formula, symmetry, system, theory, remark, result
V9Te8, "P1, no. 1", Te monovacancy (v_{Te}), ML-r²SCAN with HSE06 band edges, further charges may be stable, acceptor level (0/-1) above E_v 0.64 eV
"amorphous Ta2O5–Al2O3–HfO2 (33.1 mol% Ta2O5, 32.2 mol% Al2O3, 34.7 mol% HfO2)", -, -, ML-r²SCAN+rVV10, a learned potential made the glass, modulus of elasticity 121 GPa